Estimated by a model fitted to DFT

We ran ML-estimated HSE06 on the Y_In substitutional defect with the Zn_In substitutional defect as its nearest neighbour in bixbyite In2O3 and found that its complex binding energy for total charge +1 is 0.15 eV. We ran ML-estimated HSE06 on substitutional F on the O site in the first coordination shell of Mn on the Ga sublattice in β-Ga2O3 in C2/m and found that its neutral-state association energy is 2.09 eV. We ran estimated HSE06 on the nearest-neighbour configuration of substitutional C on the Hf site and Lu occupying one Hf site in HfO2 in Pca21 and found that its reaction energy gain for C_Hf(+1) + Lu_Hf(-1) → C_Hf–Lu_Hf(0) is 0.58 eV. When a complex of a Cl_O substitution and Mo on the Zn site in wurtzite ZnO is calculated with ML-estimated HSE06, the pair binding energy at total charge +4 is -1.76 eV. We ran surrogate HSE06 on the first-neighbour pair formed by substitutional As on the O site and one Li atom in place of a host Zr atom in monoclinic ZrO2 in P21/c and found that its neutral-state association energy is 6.19 eV. We ran ML-estimated HSE06 on the nearest-neighbour pair of interstitial Ni and substitutional As on the C site in 4H-SiC and found that its binding energy of the +2 complex is -0.34 eV. When Be at an Al site next to a Sn_Al substitution in α-Al2O3 is calculated with estimated HSE06, the binding energy (positive if they attract) (Fermi level at the conduction band's bottom) is -0.11 eV. We ran ML-HSE06 on the nearest-neighbour configuration of Ge at a site normally held by Sn and Al at a site normally held by Sn in rutile SnO2 and found that its binding energy (positive if they attract) (Al_Sn(0) + Ge_Sn(0) → Al_Sn–Ge_Sn(0)) is 0.18 eV. We ran estimated HSE06 on a nearest-neighbor pair of an extra, interstitial Li atom and Al replacing a B atom in h-BN in P63/mmc and found that its binding energy (positive if they attract) (between neutral defects) is 1.7 eV. When the Ga_Ge-Sb_Ge pair in diamond-cubic Ge in Fd-3m is calculated with ML-estimated HSE06, the binding energy with pair and constituents neutral is 1.19 eV. When the As_Ge-Na_Ge complex in rutile GeO2 is calculated with surrogate HSE06, the binding energy (positive if they attract) (between neutral defects) is 3.85 eV. We ran ML-HSE06 on the La_Hf-Zr_Hf complex in HfSiO4 in I41/amd and found that its binding energy, neutral complex from neutral partners is 0.01 eV.